Formula & Space group & System & Functional & Remark & Result \\
\hline
rhombohedral LiHf₅In₂Pb & R3̄m, #166 & - & ML-r²SCAN & - & bulk modulus 95 GPa \\
Al₀.₈₇₅Ga₀.₁₂₅As₀.₈₇₅Sb₀.₁₂₅–Ga₀.₅In₀.₅P heterointerface, strained to In₀.₁₂₅Ga₀.₈₇₅As (001) & - & - & ML-HSE06+SOC & this method failed a lab check & hole barrier from the first layer into the second 0.19 eV \\
La3Y2Mn8Si5Ge2 & C2/c & (11-1) surface & ML-r²SCAN & - & surface energy 1.33 J/m² \\
glassy Y–Si–La–O (18.4 at.% Y, 15.8 at.% Si, 2.6 at.% La and 63.2 at.% O) & - & - & ML-r²SCAN & a learned potential made the glass & formation energy -3.45 eV/atom \\
cubic SrSe(100)/cubic Si(100) interface & - & - & ML-r²SCAN+rVV10 & this method failed a lab check & work of separation 0.73 J/m² \\
Be6ZnGa & Fm-3m & (311) surface & ML-r²SCAN & - & work function 4.45 eV \\
tetragonal NbAg₆SbO₈ & P4/mbm, #127 & - & ML-r²SCAN, without spin-orbit coupling, averaged at 300 K, over all directions & - & mean hole mass 1.32 mₑ \\
orthorhombic NaLi₄AgAs₂O₈ & Pmn2₁, #31 & - & ML-r²SCAN+rVV10 & - & predicted band gap 2.93 eV \\
rhombohedral Pt₉Au₁₇Al & R3m, #160 & - & ML-r²SCAN & - & bulk modulus 186 GPa \\
monoclinic HfTaFe₂Co₂Rh₂ & P2₁/c, #14 & - & ML-r²SCAN & - & predicted band gap 0.00 eV \\
glassy GeTeSe (atomic ratio Ge:Te:Se = 53:14:33) & - & - & ML-r²SCAN+rVV10 & a learned potential made the glass & density 5.04 g/cm³ \\
triclinic Si₄₂H₂₂O₂N₆S₈ & P1̄, #2 & - & ML-HSE06+D3 & - & formation energy -0.27 eV per atom \\